Crystal; Method; Remark; Estimated optical band gap Eg from the Tauc plot [eV]
melt-quenched amorphous Ge57Se31Te12; ML-r2SCAN with HSE06's shift; "a learned potential made the glass; this method failed a lab check"; 0.5
a-Al0.47Ta0.43Ti0.1Ox; ML-r2SCAN with HSE06's shift; "a learned potential made the glass; this method failed a lab check"; 4.5
amorphous Zr62W38 oxide; ML-r2SCAN with HSE06's shift; "a learned potential made the glass; this method failed a lab check"; 4.2
melt-quenched amorphous Al12S7Sb12Te69; ML-r2SCAN with HSE06's shift; "a learned potential made the glass; this method failed a lab check"; 0.7
amorphous Si64Ca28P8 oxide; ML-r2SCAN with HSE06's shift; "a learned potential made the glass; this method failed a lab check"; 6.8
amorphous Sb14Sr13S73; ML-r2SCAN with HSE06's shift; "a learned potential made the glass; this method failed a lab check"; 2.1
melt-quenched amorphous Ge62Se27Te11; ML-r2SCAN with HSE06's shift; "a learned potential made the glass; this method failed a lab check"; 0.5
amorphous Mg55Al25Ti20 oxide; ML-r2SCAN with HSE06's shift; "a learned potential made the glass; this method failed a lab check"; 4.6
amorphous Sb13Ge3Se84; ML-r2SCAN with HSE06's shift; "a learned potential made the glass; this method failed a lab check"; 1.3
melt-quenched amorphous Ta0.69Al0.2La0.11O2.19; ML-r2SCAN with HSE06's shift; "a learned potential made the glass; this method failed a lab check"; 4.8
melt-quenched amorphous Al0.62Hf0.28Ta0.1O1.74; ML-r2SCAN with HSE06's shift; "a learned potential made the glass; this method failed a lab check"; 5.2
melt-quenched amorphous Ge26Sb15Te48Zn11; ML-r2SCAN with HSE06's shift; "a learned potential made the glass; this method failed a lab check"; 0.6
amorphous Hf42Si29Nb25Al4 oxide; ML-r2SCAN with HSE06's shift; "a learned potential made the glass; this method failed a lab check"; 4.5
melt-quenched amorphous Al0.82Si0.18OxNy (N/(N+O) = 0.5); ML-r2SCAN with HSE06's shift; "a learned potential made the glass; this method failed a lab check"; 4.5
amorphous Al38Ti31Hf25Ge6 oxide; ML-r2SCAN with HSE06's shift; "a learned potential made the glass; this method failed a lab check"; 4.3
melt-quenched amorphous P0.55Si0.45OxNy (N/(N+O) = 0.22); ML-r2SCAN with HSE06's shift; "a learned potential made the glass; this method failed a lab check"; 6.0
melt-quenched amorphous Ge12Sb26Se39Si23; ML-r2SCAN with HSE06's shift; "a learned potential made the glass; this method failed a lab check"; 0.9
amorphous As42Te23S35; ML-r2SCAN with HSE06's shift; "a learned potential made the glass; this method failed a lab check"; 1.1
melt-quenched amorphous Zr0.69P0.26Al0.05O2.105; ML-r2SCAN with HSE06's shift; "a learned potential made the glass; this method failed a lab check"; 5.3
melt-quenched amorphous Si0.68Mg0.19La0.07Al0.06OxNy (N/(N+O) = 0.2); ML-r2SCAN with HSE06's shift; "a learned potential made the glass; this method failed a lab check"; 5.7
melt-quenched amorphous Hf0.86Lu0.14OxNy (N/(N+O) = 0.5); ML-r2SCAN with HSE06's shift; "a learned potential made the glass; this method failed a lab check"; 3.2
melt-quenched amorphous Ge28Sb44Se28; ML-r2SCAN with HSE06's shift; "a learned potential made the glass; this method failed a lab check"; 0.3
amorphous C77Ge13Ta10 oxide; ML-r2SCAN with HSE06's shift; "a learned potential made the glass; this method failed a lab check"; 5.3
melt-quenched amorphous Ti0.72Nb0.18Sr0.1O1.99; ML-r2SCAN with HSE06's shift; "a learned potential made the glass; this method failed a lab check"; 4.1